Surrogate-model predictions

When the TaC(100) (Fm-3m)/ZnCl2(100) (Pna21) interface is calculated with estimated r2SCAN+rVV10 (remark: this method failed a lab check: work of separation), the work of separation is 0.85 J/m².
We ran estimated r2SCAN+rVV10 on the CuInS2(101) (I-42d)/CuGaSe2(101) (I-42d) interface and found that its work of separation is 1.13 J/m².
When Fm-3m Li2Se(110) on Cmcm Sr3Sn2O7(100) is calculated with estimated r2SCAN+rVV10, the work of separation is 0.76 J/m².
We ran estimated r2SCAN+rVV10 on the LaZn5(10-10) (P6/mmm)/HfS2(0001) (P-3m1) interface (remark: this method failed a lab check: work of separation) and found that its work of separation is 1.22 J/m².